Estimates, from a fitted model

Columns: ML-estimated formation enthalpy [eV per atom]; ML-estimated Debye temperature [K]; ML-estimated polycrystalline bulk modulus [gigapascals]; ML-estimated highest phonon frequency [cm⁻¹]; ML-estimated melting temperature T_m [K]
CuNa2O2 -1.35, 408, 64, 600, 1200
Ru2Sr5 0.04, 165, 25.5, 170, 970
H2CoWO5 -1.62, 360, 73, 2300, 1000
Ni3Zn -0.17, 406, 162, 280, 1400
SiH2 0.06, 290, 8.0, 2500, 270
Sr3AsSb -1.20, 229, 36.0, 170, 1700
AlCdSiO4F -2.92, 538, 131, 1000, 1700
BaCrCo3B2O10 -2.13, 401, 82, 1300, 1400
BiS0.7Se0.3I -0.39, 133, 23.7, 280, 800
Cu1.9303Si0.0597Ge -0.04, 329, 118, 270, 940
GdCo0.96Cu0.04O2.968 [Pnma] -2.59, 447, 179, 660, 2000
Ga2MnCs4Se2Cl20 -1.39, 143, 11.3, 390, 550
Re3TiLi3O14 -2.09, 330, 51, 990, 960
Ca3As2 -1.28, 296, 44.5, 240, 1800
ScBr3 -1.99, 165, 15.5, 280, 1000
VSe0.2607S0.7822 -1.09, 413, 110, 380, 2000
Ge2Te3 -0.12, 149, 23.8, 280, 690
La7Mn10 -0.06, 211, 48.6, 230, 1200
SAsF5 [C2/c] -1.81, 184, 10.4, 760, 300
AlCa3N3 -1.20, 526, 100, 730, 1700
MnBr2H4O2 -1.13, 236, 21.7, 2400, 550
V0.1Bi0.9SbF8 -2.36, 227, 23.0, 730, 630
K2NaErCl6 -2.42, 217, 20.3, 290, 970
Zn5Pr [Cmcm] -0.35, 330, 76, 230, 1200
Al3Ca -0.28, 462, 59, 330, 1300
Rh3Hg 0.08, 288, 196, 230, 1500
H2Sn 0.20, 191, 10.7, 2100, 300
NiSrAs2O5 -1.84, 324, 56, 830, 1200
BaBrO -2.51, 180, 33.3, 600, 1200
RhN2 0.20, 692, 306, 950, 1500
P4Ni3O13 -2.16, 603, 103, 1200, 1500
CsTl2GeMoCl9 -1.32, 140, 15.8, 380, 630